Calculated results with some random noise added

[approximate HSE06] zinc-blende GaAs (space group F-43m), In atom occupying a Ga site beside B at a Ga site: charge-neutral pair binding energy = 0.62 eV
[approximate HSE06] germanium, missing germanium atom: -1/-2 charge-state transition energy above the VBM = 0 eV